Surrogate-model predictions

CdF2(111) [Fm-3m] with a BAs(110) [F-43m] overlayer by estimated r²SCAN+rVV10 => ideal work of separation 1.52 J m-2
BaSnO3(100) [Pm-3m] with a NdCd(110) [Pm-3m] overlayer by estimated r²SCAN+rVV10 (remark: this method failed a lab check: work of separation) => ideal work of separation 2.44 J m-2
TaP(103) [I41md] with a TaIr3(110) [Pm-3m] overlayer by estimated r²SCAN+rVV10 => ideal work of separation 4.31 J m-2
I4/mmm TiGa3(001) on Im-3m Cr(100) by estimated r²SCAN+rVV10 => ideal work of separation 2.83 J m-2
Cu2CdSiSe4(110) [Pmn21] with a HfS2(0001) [P-3m1] overlayer by estimated r²SCAN+rVV10 => ideal work of separation 0.23 J m-2
Pa-3 FeS2(100) on Pm-3m BaZrO3(100) by estimated r²SCAN+rVV10 => ideal work of separation 0.62 J m-2
Cu3Au(111) [Pm-3m] with a W(100) [Im-3m] overlayer by estimated r²SCAN+rVV10 => ideal work of separation 3.95 J m-2
Pm-3m BaMoO3(100) on P42/mnm CrO2(100) by estimated r²SCAN+rVV10 => ideal work of separation 2 J m-2
VTc(110) [Pm-3m] with a ScGe(001) [Cmcm] overlayer by estimated r²SCAN+rVV10 => ideal work of separation 3.39 J m-2
P63/mmc ScAl3C3(0001) on Cm ScAl3N4(010) [wurtzite (11-20)] by estimated r²SCAN+rVV10 => ideal work of separation 1.8 J m-2
CsICl2(01-12) [R-3m] with a BaTiO3(010) [Amm2] overlayer by estimated r²SCAN+rVV10 => ideal work of separation 0.47 J m-2
Tb2O2Te(103) [I4/mmm] with a NbFeSb(110) [F-43m] overlayer by estimated r²SCAN+rVV10 => ideal work of separation 1.35 J m-2
P63/mmc Lu(0001) on Cmcm TiSi2(021) by estimated r²SCAN+rVV10 => ideal work of separation 3.33 J m-2
Ba2NF(10-14) [R-3m] with a Co2B(101) [I4/mcm] overlayer by estimated r²SCAN+rVV10 (remark: this method failed a lab check: work of separation) => ideal work of separation 1.78 J m-2
Ta(110) [Im-3m] with a TiSb2(110) [I4/mcm] overlayer by estimated r²SCAN+rVV10 => ideal work of separation 3.41 J m-2
Fd-3m SrPd2(110) on P-43m Cu3TaSe4(110) by estimated r²SCAN+rVV10 (remark: this method failed a lab check: work of separation) => ideal work of separation 1.77 J m-2
MnAl(001) [P4/mmm] with an IrO2(110) [P42/mnm] overlayer by estimated r²SCAN+rVV10 => ideal work of separation 4.34 J m-2
Fm-3m ZrC(100) on Pm-3n W(100) by estimated r²SCAN+rVV10 => ideal work of separation 3.69 J m-2
RbI(100) [Fm-3m] with a Bi2Te3(0001) [R-3m] overlayer by estimated r²SCAN+rVV10 => ideal work of separation 0.21 J m-2
Pm-3m TiRe(110) on R-3 MgTiO3(01-12) by estimated r²SCAN+rVV10 (remark: this method failed a lab check: work of separation) => ideal work of separation 2.16 J m-2
MgF2(101) [P42/mnm] with a LaPt2(111) [Fd-3m] overlayer by estimated r²SCAN+rVV10 (remark: this method failed a lab check: work of separation) => ideal work of separation 1.08 J m-2
SnO2(101) [P42/mnm] with an Ag(100) [Fm-3m] overlayer by estimated r²SCAN+rVV10 (remark: this method failed a lab check: work of separation) => ideal work of separation 1.31 J m-2
HgCdTe2(001) [P-4m2] [zincblende (100)] with a NiSb2(101) [Pnnm] overlayer by estimated r²SCAN+rVV10 (remark: this method failed a lab check: work of separation) => ideal work of separation 0.48 J m-2
AlF3(11-20) [R-3c] with a SrHg(100) [Pm-3m] overlayer by estimated r²SCAN+rVV10 (remark: this method failed a lab check: work of separation) => ideal work of separation 0.99 J m-2